Neural-network predictions for real and hypothetical materials

1. trigonal GeO2(10-10)/rhombohedral Al2O3(0001) heterointerface: ML-r2SCAN+rVV10 with HSE06 band edges band offset VBM(film) − VBM(substrate) -0.52 eV
2. orthorhombic RuAs2(010)/orthorhombic CaSnO3(100) heterointerface: ML-r2SCAN+rVV10 with HSE06 band edges band offset VBM(film) − VBM(substrate) 2.68 eV
3. orthorhombic SrSnO3(010)/orthorhombic BaSiO3(001) heterointerface: ML-r2SCAN+rVV10 with HSE06 band edges band offset VBM(film) − VBM(substrate) 0.67 eV
4. Cmce BaSiN2(010) on Immm Rb2PtS2(001): ML-r2SCAN+rVV10 with HSE06 band edges band offset VBM(film) − VBM(substrate) 0.61 eV
5. cubic Gd2O3(110)/monoclinic As2Se3(010) heterointerface: ML-r2SCAN+rVV10 with HSE06 band edges (remark: 4f levels left out) band offset VBM(film) − VBM(substrate) -1.38 eV
6. P-3m1 BaMg2As2(0001) on I-42d CuGaS2(101): ML-r2SCAN+rVV10 with HSE06 band edges band offset VBM(film) − VBM(substrate) 0.47 eV
7. cubic CaF2(110)/tetragonal Cu2ZnSnS4(100) heterointerface: ML-r2SCAN+rVV10 with HSE06 band edges band offset VBM(film) − VBM(substrate) -2.81 eV
8. cubic Cu2O(110)/tetragonal ZnCN2(110) heterointerface: ML-r2SCAN+rVV10 with HSE06 band edges band offset VBM(film) − VBM(substrate) 1.78 eV
9. Pnma SrIn2O4(100) on Pmc21 AlGaN2(100) [wurtzite (11-20)]: ML-r2SCAN+rVV10 with HSE06 band edges band offset VBM(film) − VBM(substrate) -1.27 eV
10. tetragonal BaSrTi2O6(100) [perovskite (110)]/tetragonal AgGaS2(101) heterointerface: ML-r2SCAN+rVV10 with HSE06 band edges band offset VBM(film) − VBM(substrate) -1.94 eV
11. I-42d CuInTe2(110) on R-3m KTbS2(10-14): ML-r2SCAN+rVV10 with HSE06 band edges (remark: 4f levels left out) band offset VBM(film) − VBM(substrate) 1.57 eV
12. hexagonal Si3N4(10-10)/cubic HfO2(111) heterointerface: ML-r2SCAN+rVV10 with HSE06 band edges band offset VBM(film) − VBM(substrate) 1.68 eV
13. tetragonal Ba3TiS5(001)/tetragonal Ca4As2O(001) heterointerface: ML-r2SCAN+rVV10 with HSE06 band edges band offset VBM(film) − VBM(substrate) -0.57 eV
14. cubic SrSe(100)/rhombohedral Ga3PO7(11-20) heterointerface: ML-r2SCAN+rVV10 with HSE06 band edges band offset VBM(film) − VBM(substrate) 2.39 eV
15. rhombohedral SrZrN2(10-14)/cubic GaAs(110) heterointerface: ML-r2SCAN+rVV10 with HSE06 band edges band offset VBM(film) − VBM(substrate) -0.40 eV
16. cubic MgRh2O4(110)/monoclinic ScTaO4(010) heterointerface: ML-r2SCAN+rVV10 with HSE06 band edges band offset VBM(film) − VBM(substrate) 1.92 eV
17. Cmc21 Bi2SiO5(100) on F-43m InP(100): ML-r2SCAN+rVV10 with HSE06 band edges band offset VBM(film) − VBM(substrate) -2.03 eV
18. monoclinic GdTaO4(001)/tetragonal MgSb2O6(100) heterointerface: ML-r2SCAN+rVV10 with HSE06 band edges (remark: 4f levels left out) band offset VBM(film) − VBM(substrate) 0.27 eV
19. cubic La2Zr2O7(110)/cubic RbF(100) heterointerface: ML-r2SCAN+rVV10 with HSE06 band edges band offset VBM(film) − VBM(substrate) 2.09 eV
20. trigonal Hf2N2S(0001)/rhombohedral Al2O3(0001) heterointerface: ML-r2SCAN+rVV10 with HSE06 band edges band offset VBM(film) − VBM(substrate) 2.27 eV
21. Pmc21 AlGaN2(100) [wurtzite (11-20)] on Fm-3m KCl(100): ML-r2SCAN+rVV10 with HSE06 band edges band offset VBM(film) − VBM(substrate) 2.52 eV
22. F-43m CuI(100) on Fd-3m Ge(100), fit 3: ML-r2SCAN+rVV10 with HSE06 band edges band offset VBM(film) − VBM(substrate) -0.69 eV
23. Ibam SiSe2(010) on F-43m InAs(110): ML-r2SCAN+rVV10 with HSE06 band edges band offset VBM(film) − VBM(substrate) -1.29 eV
24. C2/c SrAl4O7(110) on P3121 BaZnO2(01-12): ML-r2SCAN+rVV10 with HSE06 band edges band offset VBM(film) − VBM(substrate) -0.96 eV